Estimated by a model fitted to DFT

crystal  theory  remark  ideal work of separation [J m⁻²]
Pt3Sn(111) on MgSiN2(100) (β-NaFeO2 structure)  ML-estimated r2SCAN+rVV10  this method failed its lab check  2.2
MgAl2Se4(0001) covered by ZrH2(101)  ML-estimated r2SCAN+rVV10  this method failed a lab check: work of separation  0.3
Pt(111) on a B-ended MgB2(0001) substrate  ML-estimated r2SCAN+rVV10  this method has passed no lab check, and failed one on pairs that react  4.3
Cu2HgGeS4(001) covered by MgAl2O4(100)  ML-estimated r2SCAN+rVV10  -  1.2
SrCaGe(001) covered by Ir(111)  ML-estimated r2SCAN+rVV10  this method failed a lab check: work of separation  2.9
Ru(10-11) covered by YAg(111)  ML-estimated r2SCAN+rVV10  -  3.3
Rh(111) on a Ti2N(101) substrate  ML-estimated r2SCAN+rVV10  this method has passed no lab check, and failed one on pairs that react  4.4
PbTe(110) covered by tetragonal BaTiO3(110)  ML-estimated r2SCAN+rVV10  -  0.5
NaF(100) covered by Na2PtO2(010)  ML-estimated r2SCAN+rVV10  -  0.8
Zr(0001) on a Si-ended W5Si3(110) substrate  ML-estimated r2SCAN+rVV10  this method has passed no lab check, and failed one on pairs that react  3.7
ZrAl3(101) covered by Ti2O(0001)  ML-estimated r2SCAN+rVV10  -  3.8
MgB4(100) covered by Ge2Sb2Te5(0001)  ML-estimated r2SCAN+rVV10  -  0.5
MnPS3(001) covered by Mg2GeO4(111)  ML-estimated r2SCAN+rVV10  -  0.5
KNbO3(010) covered by SrHBr(001)  ML-estimated r2SCAN+rVV10  -  0.6
Li2CN2(101) covered by V5Si3(101)  ML-estimated r2SCAN+rVV10  this method failed a lab check: work of separation  1.2
P4/nmm ZrS(001) on Pca21 HfO2(100)  ML-estimated r2SCAN+rVV10  this method failed a lab check: work of separation  1.8
BeO2H2(101) covered by MoSi2(101)  ML-estimated r2SCAN+rVV10  this method failed a lab check: work of separation  0.8
Cu2HgGeS4(110) covered by Nb2AlC(0001)  ML-estimated r2SCAN+rVV10  this method failed a lab check: work of separation  3.2
Fm-3m VH2(110) on C2/c LaNbO4(110)  ML-estimated r2SCAN+rVV10  this method failed a lab check: work of separation  1.1
Ba2TiO4(010) covered by FeRh(100)  ML-estimated r2SCAN+rVV10  this method failed a lab check: work of separation  0.8
Zr3Al3C5(0001) covered by NbGe2(0001)  ML-estimated r2SCAN+rVV10  -  2.7
GeSe(100) covered by BaS(100)  ML-estimated r2SCAN+rVV10  -  0.5
ZrTe(11-20) covered by NbAs(101)  ML-estimated r2SCAN+rVV10  -  1.8
In(001) covered by LuS(100)  ML-estimated r2SCAN+rVV10  -  1.1
Sc5Si3(0001) covered by Nb4AlC3(0001)  ML-estimated r2SCAN+rVV10  -  4
KLuS2(10-14) covered by Fe(110)  ML-estimated r2SCAN+rVV10  this method failed a lab check: work of separation  1.2
P63/mmc Tm(10-10) on Cmcm Hf3AlN(010)  ML-estimated r2SCAN+rVV10  -  3.2
YPtSb(110) covered by TiSe(10-10)  ML-estimated r2SCAN+rVV10  this method failed a lab check: work of separation  1.6
Pt3Sn(111) on CeO2(110) (fluorite structure)  ML-estimated r2SCAN+rVV10  this method failed a lab check: a work of adhesion's change between two substrates  1.1
V(110) on a HfSi(210) substrate  ML-estimated r2SCAN+rVV10  this method has passed no lab check, and failed one on pairs that react  4.3
Na(110) covered by LaPb3(111)  ML-estimated r2SCAN+rVV10  -  0.8
YbHg(100) covered by MgB2(10-11)  ML-estimated r2SCAN+rVV10  -  2